Machine-learning estimates, not calculations

- Pm-3n V3Ge(111)/Pnnm Pd2B(101) interface: surrogate r2SCAN+rVV10 work of separation 3.78 J m-2
- P63/mmc Ti3SiC2(0001)/Pnma CoB(001) interface: surrogate r2SCAN+rVV10 work of separation 6.1 J m-2
- Pm-3m ErMg(110)/P42/n Zr3Si(100) interface: surrogate r2SCAN+rVV10 work of separation 2.58 J m-2